All results below come from a machine-learned surrogate that estimates what the named method would give; none is a calculation or measurement. Some random noise has been added.

For a system consisting of a layer of bismuth(0001) on a substrate of BaO-terminated barium titanate (001) with 9.9e14 F atoms per square centimetre sandwiched between them (remark: not checked against measurements), the ML-predicted r²SCAN film-substrate work of separation (including relaxation, with the impurity remaining on the surface where it is more stable) is 0.8 J m⁻².
The entry for Si substituting for Ge at the buried interface of Zr3Si2-covered germanium(110) (remark: an idealized interface) records the ML-predicted r²SCAN interface segregation energy (referenced to the dopant inside the semiconductor, negative if the best interface site attracts it) as -0.8 eV.
[ML-predicted r²SCAN] The relaxed separation work (lower of the values for leaving the impurity on the film or on the substrate) for C-terminated ditungsten carbide (110) coated with tungsten(110), with 5.6 atoms/nm² of S at the boundary (remark: not checked against measurements) is 0.7 J m⁻².
For a monovacancy with one N substituted in its first shell in diamond-cubic Ge after capturing one Co atom in an interstitial position (remark: all defects neutral), the interstitial trapping energy at the ML-predicted HSE level of theory is 3.6 eV.
For the E_bind (neutral pair from neutral constituents, positive = bound) for As on Si's site next to interstitial Cr in diamond cubic Si (Fd-3m), the ML-predicted HSE value is about 0.4 eV.
The E_bind for neutral defects (energy released on pairing) that ML-predicted HSE assigns to La on W's site next to Sc on W's site in 2H-WS2 (P63/mmc) is 0.4 eV.
What does ML-predicted r²SCAN give for the interface segregation energy (referenced to the dopant inside the semiconductor, negative if the best interface site attracts it) of the C interstitial at the interface of silicon(100) with an overlayer of thallium (remark: an idealized interface)? about -2.3 eV.
Based on ML-predicted r²SCAN, the interfacial segregation energy for the H interstitial at the interface of amorphous La0.6Al0.4O1.5 on germanium(100) (remark: an idealized interface; a learned potential made the glass) is estimated at -1.5 eV.
